Properties predicted by machine learning for real and hypothetical materials (not first-principles results)

Within ML-r2SCAN, tetragonal Pt2PdMn (space group P4/mmm, no. 123) is found to have a plasma frequency of 5.95 eV.
Within ML-r2SCAN, triclinic VAmO4 (space group P-1, no. 2) is found to have a r2SCAN electronic dielectric constant of 5.22.
Within ML-PBEsol, cubic Au3Ba4Si20 (space group Pm-3n, no. 223) is found to have a predicted Eg of 0.00 eV.
Within ML-r2SCAN, oxygen in copper at 500 K is found to have a Gibbs free energy of grain boundary segregation of -0.87 eV.
monoclinic CsCuO3 (space group P2_1/c, no. 14) was studied in ML-r2SCAN+U, where its hole effective mass mp* equals 11.4 mₑ.
the 1L palladium disulfide/niobium carbide (100) interface was studied in ML-r2SCAN+rVV10 with HSE06 band edges (remark: this method failed a lab check), where its n-type Schottky barrier equals 0.56 eV.
Cu and Ge on each other's sites in Os3Cu4Ge2 (space group P-62m) (charge: 0) was studied in ML-r2SCAN, where its swap energy ΔE_swap for two nearby atoms equals 0.47 eV.
Within ML-r2SCAN with HSE06's shift, amorphous Si76Nb24 oxynitride with 37% N (remark: a learned potential made the glass; this method failed a lab check) is found to have a predicted optical band gap (Tauc) of 3.49 eV.
Within ML-r2SCAN+rVV10, Ca3Cd4Hg7Bi2Se17 (space group P2) is found to have a predicted Eg of 0.67 eV.
the 1L zirconium triselenide/vanadium diselenide interface was studied in ML-r2SCAN+rVV10, where its work of separation without relaxation equals 0.30 J/m2.
Within ML-r2SCAN, monoclinic Ho2O2(SO4) (holmium oxysulfate) (space group C2/c, no. 15) (calculated at 300 K) is found to have an isotopically pure lattice thermal conductivity of 3.9 W/mK.
the 1L WSSe (Se side down)/iridium(100) interface was studied in ML-r2SCAN+rVV10 with HSE06 band edges (remark: this method failed a lab check), where its n-type Schottky barrier equals 1.12 eV.
The (10-10) surface of Ni3C (space group R-3c) was studied in an ML model of the study of adsorption in HSE06 (starting from r2SCAN's structures), where its adsorption energy E_ads of H2O calculated with the HSE06 hybrid functional equals -0.64 eV.
rhombohedral Bi5RuTe3O18 (space group R-3c, no. 167) was studied in ML-r2SCAN, where its K0 equals 103 GPa.
Within ML-r2SCAN+rVV10, hexagonal Mo3OsS8 (space group P-6m2, no. 187) is found to have a me* of 1.29 mₑ.
Within ML-r2SCAN+rVV10, triclinic CaBa3Cs8Br12F4 (space group P-1, no. 2) is found to have a hole effective mass mp* of 8.5 mₑ.
Within ML-r2SCAN, orthorhombic AlPd63 (space group Fmm2, no. 42) is found to have an enthalpy of formation of -0.02 eV per atom.
orthorhombic OsAs2(010) deposited on tetragonal Ga2AsP(100) [zincblende (110)] was studied in ML-r2SCAN+rVV10 with HSE06 band edges, where its valence band discontinuity ΔEv (positive if higher in the film) equals -0.56 eV.
Within ML-r2SCAN, the a-HfO2–crystalline AgMo interface (remark: a learned potential made the glass) is found to have an ideal work of separation with unrelaxed surfaces of 1.44 J/m2.
the 1L platinum diselenide/titanium carbide (100) interface was studied in ML-r2SCAN+rVV10 with HSE06 band edges (remark: this method failed a lab check), where its n-type Schottky barrier equals 0.65 eV.
Ac6Ta4BC12 (space group R32) was studied in ML-r2SCAN, where its K0 equals 144 GPa.
Within ML-r2SCAN, triclinic Zn8N8H16BrF7 (space group P1, no. 1) is found to have a predicted Eg of 3.62 eV.
amorphous Si68Na20Zr7Co5 oxide was studied in ML-r2SCAN with HSE06's shift (remark: a learned potential made the glass; this method failed a lab check), where its predicted optical band gap (Tauc) equals 5.49 eV.
Within ML-r2SCAN, orthorhombic Pd3V8HfNaN7 (space group Fmmm, no. 69) is found to have a shear modulus of 93 GPa.
Within ML-r2SCAN, glassy P0.08Se0.74S0.18 (remark: a learned potential made the glass) is found to have a DC dielectric constant of 7.7.
the a-HfSiO4–crystalline CuNi interface was studied in ML-r2SCAN (remark: a learned potential made the glass; this method failed a lab check), where its EWF equals 4.89 eV.
a NbPtSi/beryllium telluride (001) Schottky contact was studied in ML-r2SCAN with HSE06 band edges (remark: this method failed a lab check), where its n-type Schottky barrier equals 2.05 eV.
Within ML-r2SCAN, the a-ZrO2–V3Cr interface (remark: a learned potential made the glass; this method failed a lab check) is found to have an EWF of 3.93 eV.
Within ML-r2SCAN+rVV10 with HSE06 band edges, nickel(001) deposited on yttrium orthoaluminate (100) (orthorhombic perovskite type) is found to have an n-type Schottky barrier of 3.29 eV.
Within an ML model of the study of a defect (r2SCAN, against HSE06's band edges), fluorine at an interstitial site in hexagonal BeO (beryllium oxide) (space group P6_3mc, no. 186) (remark: further charges may be stable) is found to have a defect formation energy at mid-gap under the most favorable growth conditions of 4.53 eV.
orthorhombic Mo2Ga10P6Se9S4 (space group P2_12_12_1, no. 19) was studied in ML-r2SCAN, where its r2SCAN electronic dielectric constant equals 7.91.
Within ML-r2SCAN+rVV10, amorphous Nb74Si19Ti7 oxide (remark: a learned potential made the glass) is found to have a mass density (ρ) of 3.78 g/cm3.